Values estimated by a neural network for real and hypothetical materials (not first-principles results).

ML-r²SCAN run on titanium digermanide(10-11) slab (P6/mmm) finished: mean in-plane tensile surface stress = 2.1 N/m
ML-r²SCAN run on MgPd3B (I4/mcm) finished: C_abs/V of a small sphere in water (400–700 nm) = 19 μm²/μm³